Surrogate-model predictions

* Pnma IrSi(010) on C2/c SrAl4O7(100): ML-r2SCAN+rVV10 (remark: this method failed a lab check: work of separation) work of separation 0.81 J/m²
* tetragonal Ba2SnO4(001)/cubic GaSb(110) stack: ML-r2SCAN+rVV10 work of separation 0.32 J/m²
* cubic TbHg(110)/hexagonal Zr3Al3C5(0001) stack: ML-r2SCAN+rVV10 work of separation 2.21 J/m²
* cubic Co2MnSi(211)/hexagonal NbN(10-11) stack: ML-r2SCAN+rVV10 work of separation 3.59 J/m²
* TaN(11-20) (P-6m2)/tetragonal Ba2HfS4(001) stack: ML-r2SCAN+rVV10 (remark: this method failed a lab check: work of separation) work of separation 1.93 J/m²
* monoclinic Ni3Sn4(100)/rhombohedral LaAlO3(01-12) stack: ML-r2SCAN+rVV10 (remark: this method failed a lab check: work of separation) work of separation 1.68 J/m²
* B2 HoRh(110)/WC-type ZrTe(10-10) stack: ML-r2SCAN+rVV10 work of separation 1.55 J/m²
* hexagonal Nb2GaC(10-10)/bcc Na(110) stack: ML-r2SCAN+rVV10 work of separation 0.91 J/m²
* orthorhombic TiGe2(111)/trigonal Ti2O(10-10) stack: ML-r2SCAN+rVV10 work of separation 3.75 J/m²
* I-42d CuGaS2(110) on Pnma LaYO3(100): ML-r2SCAN+rVV10 work of separation 1.06 J/m²
* α-Al(100)/rhombohedral NaBiO3(0001) stack: ML-r2SCAN+rVV10 (remark: this method failed a lab check: work of separation) work of separation 5.99 J/m²
* monoclinic TaTe2(20-1)/body-centered tetragonal In(101) stack: ML-r2SCAN+rVV10 work of separation 0.59 J/m²